# ML estimates for materials that may not exist (not first-principles results)

With ML-r2SCAN meta-GGA, we obtain for the neutral point defect Va$_{N}$ in Ca$_{3}$N$_{2}$ (space group P$\bar{3}$m1) (N-rich) a ΔE$_{f}$ of 2.97 eV.
Calculations on the neutral point defect Va$_{Al}$ in LaHf$_{4}$Al$_{8}$ (space group I4/mmm) (Al-rich) with ML-r2SCAN meta-GGA yield a ΔE$_{f}$ of 2.28 eV.
With ML-r2SCAN+U, we obtain for a neutral O vacancy in SrIn2O4 (space group Pmmn) (O-rich) a ΔE$_{f}$ of 4.65 eV.
With ML-r2SCAN meta-GGA, we obtain for a neutral La vacancy in LaPt3Fe2 (space group P6/mmm) (La-rich) a ΔE$_{f}$ of 4.11 eV.
Calculations on a neutral Zr vacancy in ZrIn2 (space group Pc) (Zr-rich) with ML-r2SCAN meta-GGA yield a ΔE$_{f}$ of 1.70 eV.
Calculations on a neutral S vacancy in MnIrS (space group P21/c) (S-rich) with ML-r2SCAN meta-GGA yield a ΔE$_{f}$ of 2.48 eV.
With ML-r2SCAN meta-GGA, we obtain for the neutral point defect Va$_{Ca}$ in Ca$_{2}$SnO$_{4}$ (space group P4$_{2}$/n) (Ca-rich) a ΔE$_{f}$ of 9.68 eV.
With ML-r2SCAN meta-GGA, we obtain for the neutral point defect Va$_{N}$ in BeZn$_{2}$Co$_{3}$N (space group P4$_{2}$/mnm) (N-rich) a ΔE$_{f}$ of 1.30 eV.
With ML-r2SCAN meta-GGA, we obtain for the neutral point defect Va$_{Y}$ in LaY$_{4}$Au$_{5}$ (space group P4/mmm) (Y-rich) a ΔE$_{f}$ of 2.14 eV.
With ML-r2SCAN meta-GGA, we obtain for the neutral point defect Va$_{Hf}$ in SrCaHfSnO$_{6}$ (space group F$\bar{4}$3m) (Hf-rich) a ΔE$_{f}$ of 16.28 eV.
Calculations on the neutral point defect Va$_{O}$ in Sb$_{2}$S$_{6}$O$_{21}$ (space group P$\bar{1}$) (O-rich) with ML-r2SCAN meta-GGA yield a ΔE$_{f}$ of 1.84 eV.
Calculations on a neutral Tm vacancy in SmTmInGaO6 (space group Pnma) (Tm-rich) with ML-r2SCAN meta-GGA yield a ΔE$_{f}$ of 14.02 eV.